Estimates, from a fitted model

Columns: ML-estimated Young modulus [GPa]; ML-estimated enthalpy of formation from the elements [eV atom⁻¹]
H3HfO5P = 65, -2.20
H2Ni4O9Si2 = 160, -1.89
Co0.06Fe0.94 = 200, 0.00
Ti0.1Hf0.9 = 130, -0.05
B3Ba10Br3O13 = 62, -3.02
CaNi3O12Ti4 = 260, -2.71
Ba0.92Ni4Sb1.1Sn10.9 = 100, -0.31
Fm-3m CuLi = 45, -0.05